Surrogate-model predictions

The Cl–Be complex (Cl_O–Be_i) in alpha-alumina (R-3c, no. 167) was studied in ML-HSE06 (remark: shallow levels aren't counted), where its charge-state transition level (3+/1+) referenced to the VBM equals 5.42 eV.
Within surrogate HSE06, S on As's site next to Zr on In's site in CuAu-I ordered InGaAs2 (P-4m2) (an ordered alloy) (remark: shallow levels aren't counted) is found to have a charge-state transition level (2+/0) referenced to the VBM of 0.51 eV.
The Na–F complex (Na_Ga–F_i) in beta-gallium oxide was studied in estimated HSE06 (remark: shallow levels aren't counted), where its charge-state transition level (2−/3−) referenced to the VBM equals 2.31 eV.
Ga on N's site next to O on N's site in wurtzite AlN (P63mc) was studied in surrogate HSE06 (remark: shallow levels aren't counted), where its charge-state transition level (2+/1+) referenced to the VBM equals 1.74 eV.
Within ML-predicted HSE06, the Re–Zr complex (ReHf–ZrHf) in m-hafnium oxide (remark: shallow levels aren't counted) is found to have a charge-state transition level (2+/1+) referenced to the VBM of 2.56 eV.
Within ML-estimated HSE06, the Mg–Zn complex (MgSn–ZnSn) in rutile tin dioxide (remark: shallow levels aren't counted) is found to have a charge-state transition level (0/1−) referenced to the VBM of 1.08 eV.
The B–Y complex (BGe–YGe) in quartz-type germanium dioxide was studied in estimated HSE06 (remark: shallow levels aren't counted), where its charge-state transition level (1−/2−) referenced to the VBM equals 3.27 eV.
Within estimated HSE06, the Cu–H complex (Cu_La–H_i) in hexagonal lanthanum oxide (P-3m1, no. 164) (remark: shallow levels aren't counted) is found to have a charge-state transition level (1+/0) referenced to the VBM of 1.37 eV.
Within surrogate HSE06, Na on Sc's site next to interstitial F in cubic Sc2O3 (Ia-3) (remark: shallow levels aren't counted) is found to have a charge-state transition level (1−/2−) referenced to the VBM of 1.93 eV.
Within ML-predicted HSE06, the Cl–Zr complex (ClAs–ZrGa) in ZB gallium arsenide (remark: shallow levels aren't counted) is found to have a charge-state transition level (3+/1+) referenced to the VBM of 0.51 eV.
Within surrogate HSE06, the As–Ca complex (AsSi–CaSi) in β-silicon nitride (P63/m, no. 176) (remark: shallow levels aren't counted) is found to have a charge-state transition level (1−/3−) referenced to the VBM of 4.54 eV.
Within ML-predicted HSE06, Nb on Zr's site next to Zn on Zr's site in monoclinic ZrO2 (P21/c) (remark: shallow levels aren't counted) is found to have a charge-state transition level (0/1−) referenced to the VBM of 1.03 eV.
The Pd–vacancy complex (PdC–VC) in 4H-silicon carbide was studied in ML-estimated HSE06 (remark: shallow levels aren't counted), where its charge-state transition level (3+/2+) referenced to the VBM equals 0.15 eV.
Within estimated HSE06, the Be–N complex (Be_Mo–N_i) in 2H-molybdenum disulfide (P63/mmc, no. 194) (remark: shallow levels aren't counted) is found to have a charge-state transition level (1+/0) referenced to the VBM of 0.08 eV.
The N–Sb complex (NO–SbZr) in HZO (Pc, no. 7) (ordered alloy) was studied in ML-estimated HSE06 (remark: shallow levels aren't counted), where its charge-state transition level (4+/2+) referenced to the VBM equals 1.54 eV.
The Ca–S complex (CaIn–SO) in bixbyite indium oxide (Ia-3, no. 206) was studied in ML-HSE06 (remark: shallow levels aren't counted), where its charge-state transition level (1+/1−) referenced to the VBM equals 2.1 eV.